Properties predicted by machine learning for materials that may not exist:

ML-DFT-HSE06 run on a-Ta0.11Ge0.17As0.14Se0.39S0.19 (remark: a learned potential made the glass) finished: predicted band gap (tail states excluded) = 2.2 eV
ML-r2SCAN+U, with HSE06's ε∞ run on Li4InOsO6 (C2) finished: static relative permittivity = 18
ML-HSE06 with spin-orbit coupling where it matters, over all directions run on In3AsS6 (P-1) finished: CBM effective mass = 0.4 m_e
ML-DFT-r2SCAN run on CuGa2 on GaN(10-10) finished: areal energy density of the interface = 1.1 J m⁻²
an ML model of a dielectric-dependent hybrid+SOC run on SrHfO3/Ca0.5Pb0.5SnO3 on SrZrO3(001) (remark: this method failed a lab check) finished: valence band discontinuity ΔEv (positive if higher in SrHfO3) = -1.1 eV
ML-DFT-r2SCAN run on pyrochlore neodymium dititanate (remark: without LO-TO splitting) finished: highest Γ-point phonon frequency = 760 1/cm
ML-DFT-r2SCAN run on Mo8P5 on ZnSe(110) finished: areal energy density of the interface = 1.4 J m⁻²
ML-r2SCAN+rVV10 run on Ga11Fe3Ir6Pd5 (P2_1/m) finished: K0 = 191 GPa
ML-DFT-r2SCAN run on K3NaZn2Sn2 (P6_522) finished: E_f = -0.2 eV/atom
ML-r2SCAN+rVV10 run on gallium(010) bonded to C40-structured vanadium disilicide (11−21) (remark: this method failed a lab check) finished: ideal work of separation = 2.1 J m⁻²
ML-DFT-r2SCAN run on Y2ZrFe9 (R-3m), neutral Fe vacancy, Fe-rich finished: formation energy = 1.8 eV
ML-r2SCAN+rVV10 run on K2PaU2S6 (C2/m) finished: CBM effective mass = 1.0 m_e
ML-r2SCAN+U run on Ca2CoWO6 (R3), (0001) surface plane, from the bulk band edges finished: E_vac − E_VBM = 4.4 eV
ML-HSE06+SOC run on InAs/In0.6875Ga0.3125Sb on InP(001) (remark: this method failed a lab check) finished: valence band discontinuity ΔEv (positive if higher in InAs) = -0.9 eV
ML-r2SCAN with HSE06 band edges run on Bi7Ta3O18 (P1), rhodium-for-oxygen substitution (Rh_O) (remark: further charges may be stable) finished: (1+/0) donor level above the valence band = 1.9 eV
ML-r2SCAN0 run on MgSiO3 (Pm-3m) (remark: without LO-TO splitting) finished: highest Γ-point phonon frequency = 688 1/cm
ML-DFT-r2SCAN run on Sc18In3Ag14Bi3As (P2/m) finished: predicted band gap Eg = 0.0 eV
ML-r2SCAN with HSE06 band edges run on ZrBi in contact with aluminum nitride (000-1) (remark: this method failed a lab check) finished: n-type Schottky barrier = 1.9 eV
ML-r2SCAN+rVV10 run on RuN3Cl2 (P-1), (100) surface plane finished: E_vac − E_VBM = 6.5 eV
ML-r2SCAN+rVV10 with HSE06 band edges run on rhombohedral calcium cyanamide (01-12) covered by monoclinic bismuth dioxide (100), fit 2 finished: valence band discontinuity ΔEv (positive if higher in BiO2) = -1.1 eV
ML-r2SCAN+rVV10 run on AsGaBi2 (P-4m2) finished: E_f = 0.0 eV/atom
ML-DFT-r2SCAN run on Hf5Al3 (P6_3/mcm), (11-22) surface plane finished: workfunction = 3.9 eV
ML-HSE06+SOC run on AlAs1−xSbx (x = 0.0625)/AlxGa1−xSb (x = 0.8125) on GaAs(110) (remark: this method failed a lab check) finished: conduction band discontinuity ΔEc (positive if higher in Al0.8125Ga0.1875Sb) = -0.2 eV
ML-DFT-HSE06 run on Cu2HgC4 (I4_1/a) finished: ε∞ = 6.2
ML-r2SCAN+rVV10 run on glassy Hf22.3Zr8.9Sr3.1O65.6 (remark: a learned potential made the glass) finished: formation energy per atom = -3.7 eV/atom
ML-r2SCAN+U+rVV10 run on CsZnVBr6 (P312) finished: hole effective mass = 8 m_e
ML-DFT-r2SCAN run on Y2BeB3 (Pmm2) finished: E_f = -0.5 eV/atom
ML-DFT-r2SCAN run on interface between strontium and hafnium silicate (remark: a learned potential made the glass; this method failed a lab check) finished: EWF = 3.6 eV
ML-DFT-PBEsol run on OsGa (Pm-3m), (211) surface plane finished: workfunction = 4.9 eV
ML-r2SCAN on a learned potential's paths run on Ni4Ge3 (C2/c), diffusion of interstitial germanium, path: the easiest finished: migration energy barrier = 0.6 eV
an ML model of a dielectric-dependent hybrid+SOC run on KTaxNb1−xO3 (x = 0.5)/potassium niobate on GdScO3(001) (remark: this method failed a lab check) finished: valence band discontinuity ΔEv (positive if higher in KTa0.5Nb0.5O3) = -0.1 eV
ML-r2SCAN+U run on Mg3CoO4 (R-3m) finished: CBM effective mass = 16 m_e